# Neural-network predictions for known or invented materials

Calculations on a-Al30.3Zr5.8Ti2.3O61.6 with ML-r²SCAN (remark: a learned potential made the glass) yield a static dielectric constant ε_0 of 11.5.
Calculations on lithium rubidium protactinium sulfide (Li2Rb2PaS4) (C2/m, no. 12) with ML-r²SCAN yield an estimated band gap E_g of 0.83 eV.
Calculations on antisite Se on the Ge sublattice in Zn2GeSe4 (Ibca, no. 73) with ML-r²SCAN+rVV10 with HSE06 band edges (remark: further charges may be stable) yield a transition level ε(0/-) measured from the VBM of 1.37 eV.
With ML-r²SCAN, we obtain for strontium zinc sulfide (SrZnS2) (C2/c, no. 15) a CBM effective mass of 0.35 m0.
Calculations on ScSbTe6Pd4IBr (R-3m, no. 166) with ML-HSE yield an estimated band gap E_g of 0.44 eV.
Calculations on a-Sr26.4Si16.4Sc2.7O37.1N17.4 with ML-r²SCAN (remark: a learned potential made the glass) yield a formation energy per atom of -2.48 eV/atom.
With ML-r²SCAN, we obtain for ThZrTaSb (P21/m) a ΔE_f of -0.46 eV/atom.
With ML-r²SCAN+rVV10 with HSE06 band edges, we obtain for LiCl(001) (rock salt structure) covered by Sn(100) an electron injection barrier of 4.02 eV.
Calculations on the SiGe (Ge fraction 0.6875)–SiGe (Ge fraction 0.5) heterointerface on Si0.875Sn0.125(110) with ML-HSE06 + SOC (remark: this method failed a lab check) yield a ΔE_v (first layer relative to the second layer) of 0.17 eV.
With ML-r²SCAN, we obtain for a neutral vacant Pd site in intermetallic CaNi2Pd (R-3m, no. 166) (Pd-rich) a formation enthalpy of 1.46 eV.
With ML-r²SCAN+rVV10 with HSE06 band edges, we obtain for a cubic MgAu(110) contact to monoclinic Cu2GeSe3(010) (remark: this method failed a lab check) an electron injection barrier of -0.03 eV.
Calculations on β-In0.25Ga1.75O3/β-Al0.75Ga1.25O3 on β-Al0.75In0.25GaO3(−201) with an ML model of a dielectric-dependent hybrid + SOC (remark: this method failed a lab check) yield a ΔE_c (second layer relative to the first layer) of 0.60 eV.